InAs/In0.3125Al0.25Ga0.4375P0.125Sb0.875, coherently strained to (001)-oriented In0.75Al0.25As by ML-HSE06+SOC (remark: this method failed a lab check) -> VBO (InAs − In0.3125Al0.25Ga0.4375P0.125Sb0.875) -0.55 eV
rhombohedral Cs2K4Zn3Cl12 [R-3m] by ML-r2SCAN+rVV10 -> estimated band gap 4.84 eV
monoclinic FeRhAl2 [C2/m] by ML-r2SCAN meta-GGA -> plasma energy 3.08 eV
tetragonal ordered CdTe0.5S0.5 [I-42d] by ML-r2SCAN and r2SCAN+rVV10 -> static dielectric constant ε_0 10.0
ZnTe/AlAs0.375Sb0.625, coherently strained to (001)-oriented InP by ML-HSE06+SOC (remark: this method failed a lab check) -> CBO (AlAs0.375Sb0.625 − ZnTe) -0.43 eV
tetragonal Mg3TiO4 [I4/mmm] by ML-r2SCAN+U -> formation energy from the elements -2.88 eV per atom
CoAs [P63/mmc], (0001) surface by ML-r2SCAN meta-GGA -> surface formation energy 1.59 J/m^2
rhombohedral CaTi(BO3)2 [R-3], (10-14) face, from the bulk band edges by ML-HSE06 hybrid DFT -> VBM depth below vacuum 8.19 eV